These calculated values have been blurred a little, so none is exact

approximate HSE06 predicts that substitutional gallium next to substitutional phosphorus in diamond cubic silicon has a binding energy (Fermi energy at the valence band edge, > 0 is attractive) of 0.87 eV. approximate HSE06 predicts that palladium interstitial migration in silicon carbide [P6₃mc] (4H, neutral charge state) has a migration energy in the (0 0 1) plane of 0.81 eV. approximate HSE06 predicts that aluminum substituting for silicon next to nitrogen substituting for oxygen in quartz (silicon dioxide) [P3₂21] (remark: the host may rearrange around Al_Si–N_O(+2)) has a binding energy (Al(Si)⁺¹ + N(O)⁺¹ -> (Al(Si)–N(O))⁺², > 0 is attractive) of 2.6 eV. approximate HSE06 gives nitrogen substituting for oxygen next to strontium substituting for hafnium in ordered Hf₀.₅Zr₀.₅O₂ [Pc] (an ordered alloy) (remark: the host may rearrange around N_O–Sr_Hf(+6); N_O–Sr_Hf(+6) may not be converged; the host may rearrange around N_O–Sr_Hf(+3)) a (+6/+3) charge transition level above the VBM of 1.17 eV. approximate HSE06 predicts that silicon substituting for hafnium next to strontium substituting for hafnium in baddeleyite-type hafnia (remark: some electrons of Si_Hf–Sr_Hf(-4) may be the host's own) has a (-2/-4) charge transition level above the VBM of 5.13 eV. approximate HSE06 gives calcium substituting for aluminum next to scandium substituting for aluminum in wurtzite aluminum nitride a (+1/0) charge transition level above the VBM of 0.07 eV. approximate HSE06 predicts that hafnium substituting for silicon next to silicon on the nitrogen site in beta-silicon nitride has a binding energy (Hf(Si)⁰ + Si(N)⁰ -> (Hf(Si)–Si(N))⁰, > 0 is attractive) of 0.25 eV. approximate HSE06 predicts that scandium substituting for gallium next to the nitrogen self-interstitial in wurtzite gallium(III) nitride has a (+2/+1) charge transition level above the VBM of 0.71 eV. approximate r2SCAN predicts that W migration by the interstitial mechanism in Al2O3 [C2/m] (θ-phase, charge +2, unpaired electrons: 2) has a migration barrier along [0 1 0] of 1.58 eV. approximate HSE06 predicts that a hydrogen interstitial next to the oxygen self-interstitial in hexagonal lanthana [P3̄m1] has a binding energy (Hᵢ⁺¹ + Oᵢ⁰ -> (Hᵢ–Oᵢ)⁺¹, > 0 is attractive) of 0.45 eV. approximate HSE06 gives aluminum substituting for zirconium next to scandium substituting for zirconium in monoclinic zirconium dioxide a binding energy (Fermi energy at the conduction band edge, > 0 is attractive) of -0.26 eV. approximate HSE06 gives As migration by the interstitial mechanism in ZnSe [F-43m] (zinc-blende, charge +1) a migration energy (E_m) for three-dimensional transport of 0.62 eV. approximate HSE06 predicts that F on O's site next to P on Si's site in HfSiO4 [I41/amd] has a (+2/0) charge transition level above the VBM of 3.95 eV. approximate HSE06 gives boron substituting for magnesium next to fluorine substituting for oxygen in magnesia [Fm3̄m] (remark: B_Mg–F_O can rearrange into a lower defect) a binding energy (B(Mg)⁻¹ + F(O)⁺¹ -> (B(Mg)–F(O))⁰, > 0 is attractive) of 1.55 eV.